ML estimates for materials that may not exist (not simulated directly).

interface of In0.3125Al0.625Ga0.0625As0.625P0.375 with GaSb0.375As0.625 (substrate: InP(110)); ML-HSE06+SOC (remark: this method failed a lab check); valence band lineup (In0.3125Al0.625Ga0.0625As0.625P0.375 measured from GaAs0.625Sb0.375) -0.7 eV
Ge/Si0.0625Ge0.9375 on Si0.6875Ge0.3125(001); ML-HSE06+SOC (remark: this method failed a lab check); valence band lineup (Ge measured from Si0.0625Ge0.9375) 0.1 eV
AlAs0.8125P0.1875/In0.375Ga0.625As on GaAs(001); ML-HSE06+SOC (remark: this method failed a lab check); valence band lineup (AlAs0.8125P0.1875 measured from In0.375Ga0.625As) -0.8 eV
Si0.75Ge0.25/Si0.15625Ge0.84375 on Si(001); ML-HSE06+SOC (remark: this method failed a lab check); valence band lineup (Si0.75Ge0.25 measured from Si0.15625Ge0.84375) -0.6 eV
interface of Ga0.3125In0.6875As with Mg0.3125Zn0.6875Se (substrate: InP(001)); ML-HSE06+SOC (remark: this method failed a lab check); valence band lineup (In0.6875Ga0.3125As measured from Zn0.6875Mg0.3125Se) 1.1 eV
interface of Mg0.9375Cd0.0625S with ZnTe (substrate: InP(001)); ML-HSE06+SOC (remark: this method failed a lab check); valence band lineup (Cd0.0625Mg0.9375S measured from ZnTe) -2.2 eV
interface of InSb0.125As0.875 with Al0.3125Ga0.6875As0.0625Sb0.9375 (substrate: In0.0625Al0.9375Sb(001)); ML-HSE06+SOC (remark: this method failed a lab check); valence band lineup (InAs0.875Sb0.125 measured from Al0.3125Ga0.6875As0.0625Sb0.9375) -0.3 eV
interface of InP with Zn0.75Mg0.25Se0.1875Te0.8125 (substrate: InAs(001)); ML-HSE06+SOC (remark: this method failed a lab check); valence band lineup (InP measured from Zn0.75Mg0.25Se0.1875Te0.8125) 0.0 eV
interface of InP with Zn0.375Cd0.5625Mg0.0625Te (substrate: Zn0.125Cd0.875Se(001)); ML-HSE06+SOC (remark: this method failed a lab check); valence band lineup (InP measured from Zn0.375Cd0.5625Mg0.0625Te) -0.4 eV
interface of In0.8125Ga0.1875As0.3125P0.6875 with Cd0.75Hg0.25S (substrate: InP(001)); ML-HSE06+SOC (remark: this method failed a lab check); valence band lineup (In0.8125Ga0.1875As0.3125P0.6875 measured from Hg0.25Cd0.75S) 0.8 eV
interface of GaSb0.8125As0.1875 with InAs (substrate: AlSb(001)); ML-HSE06+SOC (remark: this method failed a lab check); valence band lineup (GaAs0.1875Sb0.8125 measured from InAs) 0.5 eV
In0.4375Al0.375Ga0.1875As/InAs0.5625P0.4375 on InP(001); ML-HSE06+SOC (remark: this method failed a lab check); valence band lineup (In0.4375Al0.375Ga0.1875As measured from InAs0.5625P0.4375) -0.1 eV
Ge0.875Sn0.125/Zn0.5625Mg0.4375S0.1875Se0.8125 on Si0.375Ge0.625(001); ML-HSE06+SOC (remark: this method failed a lab check); valence band lineup (Ge0.875Sn0.125 measured from Zn0.5625Mg0.4375S0.1875Se0.8125) 2.2 eV
interface of CdTe0.4375Se0.5625 with InSb0.125P0.875 (substrate: GaSb(001)); ML-HSE06+SOC (remark: this method failed a lab check); valence band lineup (CdSe0.5625Te0.4375 measured from InP0.875Sb0.125) -0.2 eV
interface of Al0.6875Ga0.3125As0.75P0.25 with In0.75Ga0.25As0.3125P0.6875 (substrate: GaAs(110)); ML-HSE06+SOC (remark: this method failed a lab check); valence band lineup (Al0.6875Ga0.3125As0.75P0.25 measured from In0.75Ga0.25As0.3125P0.6875) -0.4 eV
GaAs/In0.25Al0.75As0.3125P0.6875 on In0.25Al0.75As(001); ML-HSE06+SOC (remark: this method failed a lab check); valence band lineup (GaAs measured from In0.25Al0.75As0.3125P0.6875) 0.7 eV
AlAs0.75Sb0.25/Al0.4375Ga0.5625As0.1875Sb0.8125 on InP(001); ML-HSE06+SOC (remark: this method failed a lab check); valence band lineup (AlAs0.75Sb0.25 measured from Al0.4375Ga0.5625As0.1875Sb0.8125) -0.7 eV
interface of In0.1875Ga0.8125As0.3125Sb0.6875 with InP (substrate: InAs(001)); ML-HSE06+SOC (remark: this method failed a lab check); valence band lineup (In0.1875Ga0.8125As0.3125Sb0.6875 measured from InP) 0.7 eV
interface of Mg0.875Hg0.125S with AlP0.3125As0.6875 (substrate: GaAs(001)); ML-HSE06+SOC (remark: this method failed a lab check); valence band lineup (Hg0.125Mg0.875S measured from AlAs0.6875P0.3125) -1.6 eV
interface of In0.3125Al0.6875As0.3125Sb0.6875 with ZnTe0.9375Se0.0625 (substrate: In0.625Al0.375As(001)); ML-HSE06+SOC (remark: this method failed a lab check); valence band lineup (In0.3125Al0.6875As0.3125Sb0.6875 measured from ZnSe0.0625Te0.9375) 0.4 eV
interface of In0.75Al0.1875Ga0.0625As with In0.1875Al0.125Ga0.6875Sb (substrate: In0.125Al0.875Sb(001)); ML-HSE06+SOC (remark: this method failed a lab check); valence band lineup (In0.75Al0.1875Ga0.0625As measured from In0.1875Al0.125Ga0.6875Sb) -0.4 eV
interface of InSb0.375P0.625 with In0.4375Al0.4375Ga0.125Sb (substrate: In0.75Ga0.25Sb(001)); ML-HSE06+SOC (remark: this method failed a lab check); valence band lineup (InP0.625Sb0.375 measured from In0.4375Al0.4375Ga0.125Sb) 0.0 eV
interface of Al0.375Ga0.625As0.9375P0.0625 with In0.25Ga0.75As0.8125P0.1875 (substrate: GaAs(001)); ML-HSE06+SOC (remark: this method failed a lab check); valence band lineup (Al0.375Ga0.625As0.9375P0.0625 measured from In0.25Ga0.75As0.8125P0.1875) -0.2 eV
In0.8125Al0.125Ga0.0625As/InAs on GaSb(001); ML-HSE06+SOC (remark: this method failed a lab check); valence band lineup (In0.8125Al0.125Ga0.0625As measured from InAs) 0.0 eV